# A fitted model's guesses

[ML-DD-RSH-CAM] Ti4Lu2O11 (C2/c, No. 15), tantalum substitutional on titanium (Ta(Ti)) (remark: further charges may be stable): (0/+1) charge transition level above the VBM = 5.0 eV